Estimates for ideal, clean interfaces

compound; method; remark; result
Pmc21 AlGaN2(010) [wurtzite (10-10)] on P-31m CaSb2O6(11-20); ML-r²SCAN+rVV10; -; interface separation energy 2.58 J/m²
orthorhombic YGe(001) deposited on orthorhombic BaCO3(100); ML-r²SCAN+rVV10; this method failed a lab check: work of separation; interface separation energy 0.86 J/m²
hexagonal Ta2AlC(0001) deposited on Mn5Si3-type Y5Si3(0001); ML-r²SCAN+rVV10; -; interface separation energy 3.7 J/m²
CsCl-type PrCd(100) deposited on cubic PtAl(100); ML-r²SCAN+rVV10; -; interface separation energy 2.71 J/m²
Pnma SrZrO3(101) on Pm-3m SrTiO3(100); ML-r²SCAN+rVV10; -; interface separation energy 3.07 J/m²
P63/mmc Ti(10-11) on Pm-3m NdZn(110); ML-r²SCAN+rVV10; -; interface separation energy 2.95 J/m²
trigonal CaMg2Bi2(0001) deposited on α-BaCu2S2(001); ML-r²SCAN+rVV10; -; interface separation energy 1.29 J/m²
pyrochlore Bi2Ir2O7(111) deposited on hexagonal NaO(0001); ML-r²SCAN+rVV10; this method failed a lab check: work of separation; interface separation energy 1.09 J/m²
Fm-3m LaH2(111) on I41/amd Sn(101); ML-r²SCAN+rVV10; -; interface separation energy 1.47 J/m²
orthorhombic HfSi2(021) deposited on TaN(10-11) (P-62m); ML-r²SCAN+rVV10; -; interface separation energy 2.74 J/m²
Pmn21 WTe2(001) on Fd-3m LaNi2(100); ML-r²SCAN+rVV10; -; interface separation energy 1.31 J/m²
tetragonal Zr3Te(101) deposited on tetragonal Tb2O2Te(101); ML-r²SCAN+rVV10; this method failed a lab check: work of separation; interface separation energy 1.76 J/m²
Ca(001) on PtSi(210) (MnP structure); ML-r²SCAN+rVV10; this method has passed no lab check, and failed one on pairs that react; work of interfacial separation per unit area 2.58 J/m²
Co(0001) on SnO(001) (litharge structure); ML-r²SCAN+rVV10; this method failed a lab check: a work of adhesion's change between two substrates; work of interfacial separation per unit area 1.81 J/m²
rock-salt PaN(100) deposited on hexagonal Ti3Se4(10-10); ML-r²SCAN+rVV10; -; interface separation energy 1.9 J/m²
Pm-3m FeRh(111) on P-3m1 CaMg2Sb2(0001); ML-r²SCAN+rVV10; this method failed a lab check: work of separation; interface separation energy 2.1 J/m²